Formula; Symmetry; Method; Remark; Result
In2Os2O7; Fd-3m, no. 227; ML-DFT-HSE06; -; estimated E_g 0.76 eV
Hf(0001) coating on LiNbO3(11−20); -; ML-r²SCAN+rVV10 with HSE06 band edges; -; Schottky barrier to the conduction band 0.67 eV
Al4As2Se3; C2, no. 5; ML-r²SCAN+rVV10; -; estimated E_g 2.01 eV
bilayer VI3; -; ML-r²SCAN+rVV10; this method failed a lab check; work of separation 0.212 J/m²